Crystal; Space group; Theory; Pugh's ratio B/G
Sr₂NiSbO₆; Fm3̄m; ML-DFT (r2SCAN); 1.96
Ti₄NbGe₃; I4/mcm; ML-DFT (r2SCAN); 1.95
LiCrS2; P63/mmc; ML-DFT (r2SCAN); 1.42
Sc₂RuZn; P4/mmm; ML-DFT (r2SCAN); 2.00
Rb₇MgAl₂Hg₁₄O₁₈; P1̄; ML-DFT (r2SCAN); 2.83
Hf₆Ge; P6₃/m; ML-DFT (r2SCAN); 2.03
FePd4Au4; I4/mmm; ML-DFT (r2SCAN); 3.75
SrPt₂Sn₂; P2₁/m; ML-DFT (r2SCAN); 4.14